Learned estimates of DFT results for possibly hypothetical materials

Formula, Space group, Case, Method, Remark, Result
Dy2OS2, "P21/c, monoclinic", S-site Cl, ML-r²SCAN with HSE06 band edges, further charges may be stable; 4f levels left out, (+/0) charge transition level above the VBM 3.47 eV
AlN(10-10) covered by Rh2Si, -, -, ML-r²SCAN with HSE06 band edges, this method failed a lab check, electron Schottky barrier 2.81 eV
K3InSn, Cmc21, (130) surface, ML-r²SCAN+rVV10, -, E_vac − E_F 2.17 eV
tetragonal beta-Bi2O3, -, Bi-site Sn, ML-r²SCAN with HSE06 band edges, further charges may be stable, (+/0) charge transition level above the VBM 1.87 eV